Surrogate-model predictions

| compound | space group | system | functional | remark | result |
|---|---|---|---|---|---|
| monoclinic hafnium oxide | No. 14 | Mo_{Hf}-Na_{i} complex | ML-DFT-HSE06 | shallow levels aren't counted | (2+/+) double donor level above the valence band 3 eV |
| baddeleyite (zirconia) | - | Al_{Zr}-S_{O} complex | surrogate DFT-HSE06 | - | pair binding energy (positive = bound) for Fermi level at the host's own trapped hole's level 3.16 eV |
| wurtzite gallium nitride | - | F_{N}-Fe_{i} complex | surrogate DFT-HSE06 | - | pair binding energy (positive = bound) for neutral defects 0.89 eV |
| Cu2O | Pn-3m | Ga on O's site next to W on Cu's site | ML-predicted DFT-HSE06 | - | pair binding energy (positive = bound) for (Ga_{O}-W_{Cu})^0 from Ga_{O}^- + W_{Cu}^+ 1.49 eV |
| α-SnO | P4/nmm | S on O's site next to Y on Sn's site | ML-estimated DFT-HSE06 | - | pair binding energy (positive = bound) for (S_{O}-Y_{Sn})^+ from S_{O}^0 + Y_{Sn}^+ -0.05 eV |
| zinc-blende cadmium telluride | - | Ga_{Cd}-La_{Cd} complex | ML-predicted DFT-HSE06 | - | pair binding energy (positive = bound) for neutral defects -0.15 eV |
| rhombohedral perovskite lanthanum aluminate | - | Si_{Al}-Zn_{La} complex | ML-estimated DFT-HSE06 | - | pair binding energy (positive = bound) for (Si_{Al}-Zn_{La})^2- from Si_{Al}^+ + Zn_{La}^3- 0.57 eV |
| ceria (CeO2) | Fm-3m | Na on Ce's site next to a vacancy of O | ML-estimated DFT-HSE06 | - | pair binding energy (positive = bound) for neutral defects 4.78 eV |
| α-quartz silica | No. 154 | As_{Si}-Y_{Si} complex | ML-estimated DFT-HSE06 | - | pair binding energy (positive = bound) for (As_{Si}-Y_{Si})^2- from As_{Si}^- + Y_{Si}^- -0.36 eV |
| MgO (magnesium oxide) | No. 225 | Ag_{Mg}-Y_{Mg} complex | estimated DFT-HSE06 | - | pair binding energy (positive = bound) for neutral defects 4.67 eV |
| zinc-blende GaAs | F-43m | Al on Ga's site next to Ta on Ga's site | ML-predicted DFT-HSE06 | - | pair binding energy (positive = bound) for (Al_{Ga}-Ta_{Ga})^0 from Al_{Ga}^0 + Ta_{Ga}^0 0.04 eV |
| wurtzite beryllium oxide | No. 186 | C_{O}-S_{O} complex | surrogate DFT-HSE06 | - | pair binding energy (positive = bound) for (C_{O}-S_{O})^- from C_{O}^- + S_{O}^0 0.61 eV |
| sapphire (alumina) | - | W_{Al}-V_{O} complex | ML-DFT-HSE06 | shallow levels aren't counted | (0/-) acceptor level above the valence band 6.08 eV |
| h-boron nitride | No. 194 | Sc_{B}-Cl_{i} complex | estimated DFT-HSE06 | shallow levels aren't counted | (+/-) transition level above the valence band 3.25 eV |
| 4H-SiC | P63mc | S on C's site next to Sb on Si's site | estimated DFT-HSE06 | - | pair binding energy (positive = bound) for (S_{C}-Sb_{Si})^+ from S_{C}^0 + Sb_{Si}^+ 0.63 eV |
| cubic boron arsenide | No. 216 | V_{B}-Cu_{i} complex | surrogate DFT-HSE06 | - | pair binding energy (positive = bound) for Fermi energy at the conduction band edge 2.86 eV |
| monoclinic gallium oxide | - | Sr_{Ga}-Cu_{i} complex | estimated DFT-HSE06 | - | pair binding energy (positive = bound) for Fermi energy at the conduction band edge 0.6 eV |
| Si2N2O | Cmc21 | Mg on Si's site next to N on O's site | ML-DFT-HSE06 | - | pair binding energy (positive = bound) for Fermi energy at mid-gap -1.25 eV |
| hexagonal lanthanum oxide | No. 164 | Mn_{La}-Fe_{i} complex | estimated DFT-HSE06 | shallow levels aren't counted | (4+/3+) transition level above the valence band 1.25 eV |
| zincite (zinc oxide) | - | Fe_{Zn}-P_{Zn} complex | estimated DFT-HSE06 | shallow levels aren't counted | (4+/3+) transition level above the valence band 0.42 eV |
| C (carbon) | No. 227 | B_{C}-V_{C} complex | surrogate DFT-HSE06 | shallow levels aren't counted | (2-/3-) triple acceptor level above the valence band 4.78 eV |
| diamond-cubic silicon | No. 227 | Fe_{i} migration, triply positive | ML-estimated DFT-r2SCAN | - | migration barrier 0.85 eV |
| orthorhombic nickel monosilicide | No. 62 | diffusion of Ni-site F via Ni vacancies | ML-DFT-r2SCAN | - | migration barrier 2.2 eV |
| CaF2 (calcium fluoride) | No. 225 | V_{F}-Ni_{i} complex | surrogate DFT-HSE06 | - | pair binding energy (positive = bound) for (V_{F}-Ni_{i})^2- from V_{F}^- + Ni_{i}^- 0.39 eV |
| diamond-cubic Ge | Fd-3m | Bi on Ge's site next to interstitial Na | ML-predicted DFT-HSE06 | - | pair binding energy (positive = bound) for (Bi_{Ge}-Na_{i})^2+ from Bi_{Ge}^+ + Na_{i}^+ -0.26 eV |
| ordered Hf0.5Zr0.5O2 | No. 7 | Fe_{Zr}-H_{i} complex, alloy in an ordered configuration | ML-DFT-HSE06 | shallow levels aren't counted | (4-/5-) transition level above the valence band 5.52 eV |
| β-silicon nitride | - | complex formed by substitutional Sc on the Si site and the vanadium interstitial | ML-DFT-HSE06 | - | pair binding energy (positive = bound) for neutral defects 4.31 eV |
| wurtzite aluminum nitride | - | Mn_{Al}-O_{N} complex | ML-estimated DFT-HSE06 | - | pair binding energy (positive = bound) for (Mn_{Al}-O_{N})^+ from Mn_{Al}^0 + O_{N}^+ 0.35 eV |
| sphalerite zinc selenide | - | Li_{Zn}-W_{Zn} complex | surrogate DFT-HSE06 | shallow levels aren't counted | (0/-) acceptor level above the valence band 1.94 eV |
| rutile germanium dioxide | No. 136 | Br_{i} migration, singly positive | surrogate DFT-r2SCAN | - | migration barrier 0.66 eV |
| zinc-blende AlAs | F-43m | Sb on Al's site next to W on Al's site | ML-predicted DFT-HSE06 | - | pair binding energy (positive = bound) for (Sb_{Al}-W_{Al})^0 from Sb_{Al}^0 + W_{Al}^0 0.42 eV |
| rutile titanium dioxide | No. 136 | diffusion of O-site P via O vacancies, singly negative | ML-predicted DFT-r2SCAN | - | migration barrier 2.5 eV |